Calculated results with some random noise added

## 2H-WS$_{2}$ [P6$_{3}$/mmc], nearest-neighbor $\mathrm{N_{S}}$–$\mathrm{V_{S}}$ pair
approximate HSE06 hybrid DFT results
pair binding energy (p-type limit, E$_{F}$ = E$_{v}$, positive if bound): 0.78 eV

## α-Al$_{2}$O$_{3}$ [R-3c], nearest-neighbor $\mathrm{Si_{Al}}$–$\mathrm{V_{O}}$ pair
approximate HSE06 hybrid DFT results
remark: Si_Al–v_O can rearrange into a lower defect
pair binding energy (neutral defects, positive if bound): 1.64 eV

## bixbyite Y$_{2}$O$_{3}$, nearest-neighbor $\mathrm{Al_{Y}}$–$\mathrm{H_{i}}$ pair
approximate HSE06 hybrid DFT results
pair binding energy ($\mathrm{Al_{Y}}^{×}$ + $\mathrm{H_{i}}^{•}$ → ($\mathrm{Al_{Y}}$-$\mathrm{H_{i}}$)$^{•}$, positive if bound): 0.33 eV

## β-Ga2O3 [C2/m], C on O's site next to C on O's site
approximate HSE06 hybrid DFT results
remark: the host may rearrange around C_O(+2)
pair binding energy ($\mathrm{C_{O}}^{×}$ + $\mathrm{C_{O}}^{••}$ → ($\mathrm{C_{O}}$-$\mathrm{C_{O}}$)$^{••}$, positive if bound): 3.43 eV

## Si-I, nearest-neighbor $\mathrm{S_{Si}}$–$\mathrm{Ni_{i}}$ pair
approximate HSE06 hybrid DFT results
remark: S_Si–Ni_i(-1) has rearranged away from the named sites
pair binding energy ($\mathrm{S_{Si}}^{×}$ + $\mathrm{Ni_{i}}^{×}$ + e⁻ → ($\mathrm{S_{Si}}$-$\mathrm{Ni_{i}}$)′, positive if bound): 1.24 eV

## garnet Al$_{5}$Y$_{3}$O$_{12}$, interstitial Br ($\mathrm{Br_{i}}$) diffusion, singly positive
approximate r2SCAN meta-GGA results
barrier to long-range migration in three dimensions: 1.24 eV

## fluorite-type CaF$_{2}$, interstitial Ag ($\mathrm{Ag_{i}}$) diffusion, singly positive
approximate r2SCAN meta-GGA results
remark: r2SCAN's barrier changed by -0.33 eV from the smaller supercell to the larger, so it may not be converged in the cell's size
barrier to long-range migration in three dimensions: 1.89 eV

## ordered crystalline ZnGaInO$_{4}$, interstitial N ($\mathrm{N_{i}}$) diffusion, triply positive
approximate r2SCAN meta-GGA results
migration barrier E$_{m}$ in the [0 1 0] direction: 0.96 eV